Machine-learning estimates, not calculations

Within ML-HSE06, an In–vacancy defect pair (In(Hf)–V(Hf)) in monoclinic HfO₂ [P2₁/c] is found to have a pair binding energy (neutral defects, positive if bound) of 0.8 eV.